Machine-learning estimates, not calculations

According to ML-estimated hybrid DFT (HSE06), the Li-Si pair (Li<sub>Hf</sub>–Si<sub>O</sub>) in monoclinic HfO<sub>2</sub> (space group P2<sub>1</sub>/c) has a binding energy of the complex (neutral pair from neutral constituents, positive means attraction) of 7.98 eV.